Machine-learning estimates, not calculations

## gallium(III) nitride, Li–N defect pair (Li$_{\mathrm{i}}$–N$_{\mathrm{i}}$)
ML-predicted hybrid DFT (HSE06) results
binding energy (positive if they attract) (between neutral defects): 2 eV